Crystal  Symmetry  System  Method  Remark  (+1/0) CTL above the VBM [eV]
double perovskite La2MgO6Pt  -  Cl substitutional on O (Cl_O)  ML-DD-RSH-CAM  further charges may be stable  2.9
Zn2OS  I-42d  Al on Zn's site  ML-r2SCAN with HSE06 band edges  further charges may be stable  2.5
V2O3(SeO4)2  C2/c  N on O's site  ML-r2SCAN with HSE06 band edges  further charges may be stable  1.7
barium titanate  P4mm  Ba antisite on the Ti site (Ba_Ti)  ML-HSE06  further charges may be stable  0.5
ordered CaZn2Se0.75S2.25  Pbcm  Zn antisite on the Se site (Zn_Se)  ML-HSE06  further charges may be stable  1.8
Ga3PSb2Si  Cmcm  Sb antisite on the Ga site (Sb_Ga)  ML-HSE06  further charges may be stable  0.5
ordered Ge0.3125Si0.6875  P1  Sb substitutional on Ge (Sb_Ge)  ML-r2SCAN with HSE06 band edges  further charges may be stable  1.0
CdGeSe2Sn2Te2  Pca2_1  Ir substitutional on Cd (Ir_Cd)  ML-HSE06  further charges may be stable  0.2
magnesium orthosilicate  P1  P substitutional on Si (P_Si)  ML-r2SCAN with HSE06 band edges  further charges may be stable  5.1
lanthanum borate  P2_1/m  interstitial O (O_i)  ML-HSE06  further charges may be stable  0.5
CaO5Te2  P2_1/c  F substitutional on O (F_O)  ML-r2SCAN with HSE06 band edges  further charges may be stable  2.8
ordered In0.875Al0.125As  F-43m  Sn substitutional on In (Sn_In)  ML-HSE06  further charges may be stable  0.7